## Rb3KCd2Si2 (Pm)
ML-r2SCAN shifted to the HSE06 gap results
refractive index at 589 nm: 3.92

## CoScTeO6 (P312, no. 149)
ML-r2SCAN+U shifted to the HSE06 gap results
refractive index at 589 nm: 2.14